Neural-network predictions for possibly hypothetical materials:

HgV2O2F8 (P-1) by ML-r²SCAN+rVV10 => enthalpy of formation -2.65 eV atom⁻¹
ZnKF3 (Pm-3m, cubic) by ML-DFT-HSE06 => estimated E_g 6.51 eV
In3NaF6 (Fm-3m, cubic), (111) facet, from the bulk band edges by ML-DFT-HSE06 => ionization potential (IP) 5.98 eV
Be3Sr4Si20 (Pm-3n, cubic), (111) facet by ML-RPBE => ΔE_CO* (RPBE) -0.79 eV
Cs2MnCl6 (P21/c), at 300 K by ML-r²SCAN+U+rVV10 => κ_L (isotopically pure) 0.60 W/(m K)
AlAuZr (F-43m, cubic) by ML-DFT-r2SCAN => electron effective mass 0.46 mₑ
W15MoB16 (C2) by ML-DFT-r2SCAN => modulus of rigidity (G) 202 GPa
GaAg2Li (Fm-3m, cubic) by ML-DFT-r2SCAN => enthalpy of formation -0.19 eV atom⁻¹
GaMg2Ir (P-1, triclinic) by ML-DFT-r2SCAN => incompressibility 93 GPa
ZnP2S6 (C2/c, monoclinic) by ML-DFT-r2SCAN => hole eff. mass 1.23 mₑ
SnLu/HfO2 by ML-DFT-r2SCAN (remark: a learned potential made the glass) => work of adhesion W_ad for rigid separation 2.67 J/m2
amorphous Sb33Ge24Te43 by ML-r²SCAN+rVV10 (remark: a learned potential made the glass) => energy of formation from the elements 0.07 eV atom⁻¹